Crystal	Space group	Theory	Highest thickness coupling coefficient k_t² [%]
Zn<sub>2</sub>TeSe	I-42d, No. 122	ML-r²SCAN+rVV10 and r²SCAN	0.00
Sr<sub>3</sub>Y<sub>6</sub>Ta<sub>2</sub>Zn<sub>3</sub>Mo<sub>6</sub>O<sub>38</sub>	I-4m2, No. 119	ML-DFT (r2SCAN)	0.08
CdGa4P4Se	R3m	ML-DFT (r2SCAN)	0.17
InO<sub>5</sub> (indium oxide)	Cm, No. 8	ML-r²SCAN+rVV10 and r²SCAN	7.95
Mg<sub>2</sub>TeSe	P-4m2, No. 115	ML-r²SCAN+rVV10 and r²SCAN	1.19
Mg6Co(CN2)2N3	P21212	ML-r²SCAN and PBEsol+U	1.21
Mg3Ta2CdFe2O12	P1	ML-r²SCAN+U and HSE06	2.51
CaAlO(BO<sub>3</sub>)	Ccc2, No. 37	ML-DFT (r2SCAN)	1.67
Ce(GeO<sub>3</sub>)F	P-62c, No. 190	ML-r²SCAN+U and HSE06	0.76
Sb<sub>2</sub>S<sub>2</sub>Se	R3m, No. 160	ML-r²SCAN+rVV10 and r²SCAN	5.69
Sc<sub>3</sub>Ge<sub>6</sub>N<sub>11</sub>	P4bm, No. 100	ML-DFT (r2SCAN)	4.50
NaB<sub>6</sub>C	Amm2, No. 38	ML-DFT (r2SCAN)	0.09
SrIrSiO6	P312	ML-DFT (r2SCAN)	0.43
ZnGe(SeO<sub>4</sub>)<sub>3</sub>	R3c, No. 161	ML-DFT (r2SCAN)	0.65
Na2HgI4	I-42m	ML-r²SCAN+rVV10 and r²SCAN	4.73
ZnGaAlTe<sub>2</sub>S<sub>2</sub>	P1, No. 1	ML-r²SCAN+rVV10 and r²SCAN	0.41
KBiGeTe<sub>3</sub>	P3m1, No. 156	ML-r²SCAN+rVV10 and r²SCAN	2.53
BaNiTeO<sub>6</sub>	P312, No. 149	ML-r²SCAN+U	0.61
Th3Ni3Sb4	I-43d	ML-r²SCAN+rVV10 and r²SCAN	0.85
Y3WO6(BO3)	P63	ML-DFT (r2SCAN)	2.28
Sr<sub>2</sub>Nb<sub>2</sub>O<sub>7</sub> (strontium niobium oxide)	Cmc2<sub>1</sub>, No. 36	ML-DFT (r2SCAN)	12.82
Gd2Ta2O5N2	I4122	ML-DFT (r2SCAN)	0.01
BaNiAlF<sub>7</sub> (barium nickel aluminum fluoride)	Cc, No. 9	ML-r²SCAN+U and HSE06	0.98
Ce<sub>3</sub>LiSnS<sub>7</sub> (cerium lithium tin sulfide)	P6<sub>3</sub>, No. 173	ML-DFT (r2SCAN)	11.90
Tl<sub>2</sub>ZnSnTe<sub>4</sub> (thallium zinc tin telluride)	I-42m, No. 121	ML-r²SCAN+rVV10 and r²SCAN	0.58
Sr<sub>3</sub>SnSe<sub>4</sub> (strontium tin selenide)	Pmm2, No. 25	ML-r²SCAN+rVV10 and r²SCAN	2.35
InVEuCl<sub>6</sub> (indium vanadium europium chloride)	P3, No. 143	ML-r²SCAN+U+rVV10 and HSE06	3.08
Pr<sub>2</sub>GeO<sub>5</sub>	Cmc2<sub>1</sub>, No. 36	ML-DFT (r2SCAN)	2.26
LiSi<sub>2</sub>P<sub>3</sub>	Cmc2<sub>1</sub>, No. 36	ML-DFT (r2SCAN)	0.34
SrPbNiO<sub>4</sub> (strontium lead nickel oxide)	P2<sub>1</sub>2<sub>1</sub>2<sub>1</sub>, No. 19	ML-DFT (r2SCAN)	0.19
Al2Te5	Cmc21	ML-r²SCAN+rVV10 and r²SCAN	6.05
Tl<sub>3</sub>Ag<sub>3</sub>Ta<sub>2</sub>S<sub>8</sub> (thallium silver tantalum sulfide)	C2, No. 5	ML-r²SCAN+rVV10 and r²SCAN	0.82